# Approximate values from a learned model (not simulated directly)

ML-r²SCAN and r²SCAN+rVV10 run on C15H19NO4S (space group P-1, No. 2) finished: static dielectric constant = 3.76
ML-r²SCAN with HSE06 band edges run on BaPtSeO6 (space group P312, No. 149), fluorine atom occupying an oxygen lattice site, at the chemical potential limit most favorable to the defect (remark: further charges may be stable) finished: defect formation energy E^f for a mid-gap Fermi level = 1.44 eV
ML-r²SCAN+rVV10 with HSE06 band edges run on Mg2SiO4(100) (olivine structure) covered by CuPd(110) finished: Schottky barrier height for electrons = 3.84 eV
ML-r²SCAN+rVV10 run on amorphous Al40Sn28Ga23Sb9 oxide (remark: a learned potential made the glass) finished: energy of formation from the elements = -2.31 eV per atom
an ML model of a dielectric-dependent hybrid + spin-orbit coupling run on BaHf0.25Ti0.75O3/KTa0.25Nb0.75O3 on Ba0.5Pb0.5Sn0.5Ge0.5O3(001) (remark: this method failed a lab check) finished: E_c(second layer) - E_c(first layer) = -0.38 eV
ML-r²SCAN+rVV10 run on glassy La0.65Hf0.22Bi0.13O1.61 (remark: a learned potential made the glass) finished: energy of formation from the elements = -3.42 eV per atom
ML-r²SCAN with HSE06's shift run on amorphous Ge7Sb9Te63S21 (remark: a learned potential made the glass; this method failed a lab check) finished: estimated Tauc gap = 0.66 eV
ML-DFT-r2SCAN run on MoIrZn (space group P4/nmm, No. 129) finished: estimated band gap = 0.00 eV
ML-r²SCAN+rVV10 run on SrF2(110) (fluorite structure) covered by Ni(111) (remark: this method failed a lab check) finished: interface separation energy = 0.54 J m-2
ML-r²SCAN+rVV10 with HSE06 band edges run on cubic LaRh2(111)/cubic GaSb(111)B, coincidence cell 2 (remark: this method failed a lab check) finished: Schottky barrier height for electrons = 0.48 eV
ML-HSE06 + spin-orbit coupling run on InP0.25As0.75/In0.6875Ga0.3125As0.375P0.625 heterojunction on a (001) InP substrate (remark: this method failed a lab check) finished: E_c(second layer) - E_c(first layer) = 0.25 eV
ML-r²SCAN+rVV10 with HSE06 band edges run on MgCa3S4 (space group P-43m, No. 215), calcium on the sulfur site, at the chemical potential limit most favorable to the defect (remark: further charges may be stable) finished: defect formation energy E^f for a mid-gap Fermi level = 1.67 eV
ML-DFT-HSE06 run on NbO2 (space group P2_1/c, No. 14), (0 1 1) surface plane, from the bulk band edges finished: VBM depth below vacuum = 4.65 eV
ML-r²SCAN+rVV10 run on P15H11FeN12 (space group P-1, No. 2) finished: ΔE_f = -0.20 eV per atom
ML-DFT-r2SCAN run on AlGaN2(0001)/TaPt2 interface finished: areal energy density of the interface = 1.95 J m-2
ML-DFT-r2SCAN run on Gd (space group P63/mmc), dilute P solute finished: solution energy relative to the elemental solute = -2.26 eV